Surrogate-model predictions for real and hypothetical materials.

When BaPt3Au2 (space group P6/mmm) is calculated with ML-DFT-r2SCAN, the estimated energy gap is 0.0 eV.
We ran ML-DFT-r2SCAN on Sn2Pt30Rh5Au3 (space group C2/m) and found that its estimated energy gap is 0.0 eV.
When the W(110)–C54-type TiSi2(111) interface is calculated with ML-r²SCAN+rVV10 (remark: this method failed a lab check), the interfacial work of separation is 4.3 J/m².
When Sr2PbTiO6 (space group Pnma) is calculated with ML-r²SCAN, without spin-orbit coupling, over all directions, the electron band mass is 0.6 m_e.
We ran an ML model of the study of a defect (r²SCAN, against HSE06's band edges, with one trapped carrier's self-interaction removed) on substitutional bromine on the oxygen site (BrO) in Be2ZnO3 (space group Cc, #9) (remark: further charges may be stable) and found that its formation energy of the defect with the Fermi level at mid-gap, under growth conditions that favour it is 2.8 eV.
We ran ML-r²SCAN+rVV10 on ordered NaIn0.5Al0.5Te2 (space group I-4, #82) and found that its mh* is 0.8 m_e.
We ran ML-DFT-r2SCAN on Ti3GeN (space group Pm, #6) and found that its room-temperature resistivity is 35 uOhm cm.
We ran an ML model of the study of a defect (r²SCAN+rVV10, against HSE06's band edges) on hydrogen in an interstitial position (H(i)) in In4Na2K3I9 (space group Immm, #71) (remark: further charges may be stable) and found that its formation energy of the defect with the Fermi level at mid-gap, under growth conditions that favour it is 1.6 eV.